Approximate values from a learned model (not calculations).

| crystal | symmetry | method | remark | result |
|---|---|---|---|---|
| amorphous Ti54Hf28La18 oxide | - | ML-r²SCAN+rVV10 | a learned potential made the glass | mass density (ρ) 6.02 g cm⁻³ |
| Sb2Te2S bilayer | - | ML-r²SCAN+rVV10 | this method failed a lab check | work of separation 0.308 J m⁻² |
| InTe3 bilayer | - | ML-r²SCAN+rVV10 | this method failed a lab check | work of separation 0.363 J m⁻² |
| amorphous P-doped Bi2O3 (4 cation % P) | - | ML-r2SCAN meta-GGA | a learned potential made the glass | static relative permittivity εr 25.6 |
| monolayer GeSe on Sb(0001) | - | ML-r²SCAN+rVV10 with HSE06 band edges | this method failed a lab check | Schottky barrier to the conduction band 1.05 eV |
| orthorhombic La3Y6Si2TeS8 | No. 44 | ML-r2SCAN meta-GGA | - | estimated bandgap 0.00 eV |
| hexagonal Y2Ru3Ga | No. 194 | ML-r2SCAN meta-GGA | - | K0 147 GPa |
| H4C4N2O | C2 | ML-r²SCAN+rVV10 | - | effective mass of electrons 3.6 mₑ |